Learned estimates of DFT results for known or invented materials

ML-r²SCAN run on Sr2MgAg3 (Fmmm) finished: formation energy = -0.21 eV per atom
ML-BEEF-vdW, on RPBE's structures run on (010)-oriented VTaB surface (Pnma) finished: adsorption energy of H by BEEF-vdW = -1.02 eV
ML-r2SCAN+D4 run on (100)-oriented ErDy6LaS12 surface (P21) (remark: 4f levels left out) finished: ionization potential = 5.57 eV
ML-HSE06 run on CsNbO2(SeO4)·H2O (P21/c) finished: predicted band gap = 4.99 eV
ML-r2SCAN+rVV10 run on (210)-oriented ZnSr2S3 surface (Pnma) finished: surface energy = 0.65 J/m²
ML-r2SCAN, quasi-harmonic to first order run on CuCoSi (P4/nmm) finished: mean linear thermal expansion at 300 K by r2SCAN = 11.2 10⁻⁶/K
ML-r²SCAN run on PrSbO4 (I41/amd) finished: mean lattice thermal conductivity with one isotope of each element at 300 K by the Boltzmann equation in r2SCAN = 8.3 W/(m K)
ML-r²SCAN run on Sn4Co8Gd3 (P63mc) finished: bulk modulus = 105 GPa